- Ho3O2 (space group P-3m1, #164), (01-12)-oriented surface: ML-r2SCAN workfunction 2.65 eV
- Au2GaZr (space group Fm-3m, #225), (111)-oriented surface: ML-r2SCAN surface formation energy 1.03 J/m²
- two-layer IrSe2: ML-r²SCAN+rVV10 (remark: this method failed a lab check) work of separation 0.612 J/m²
- Ga3Mo2N9W (space group P6_3/mmc, #194): ML-r2SCAN estimated E_gap 0.34 eV
- O6Pb4Ti (space group Cc, #9), Co substitutional on Ti: an ML model of the study of a defect (r²SCAN, against HSE06's band edges) (remark: further charges may be stable) defect formation energy at mid-gap under the most favorable growth conditions 0.42 eV
- STe3Zn4 (space group R3m, #160), interstitial Te: ML-r²SCAN with HSE06 band edges (remark: further charges may be stable) (+/0) thermodynamic transition level above the valence band edge 0.08 eV
- MgSb2O4 (space group P42/mbc), F on O's site: ML-HSE06 (remark: further charges may be stable) (0/−) thermodynamic transition level above the valence band edge 3.36 eV
- Cu2NiO4Ti (space group C2/m, #12): ML-r²SCAN+U formation energy per atom -1.76 eV atom⁻¹
- two-layer TaS2Cl2: ML-r²SCAN+rVV10 (remark: this method failed a lab check) work of separation 0.228 J/m²
- Cu(111) on LaOBr(001): ML-r²SCAN+rVV10 with HSE06 band edges electron injection barrier 1.54 eV
- Ca2NiC4 (space group Ibam): ML-HSE06 estimated E_gap 0.68 eV
- Co5CuS8 (space group F-43m, #216): ML-r2SCAN elastic shear modulus 57 GPa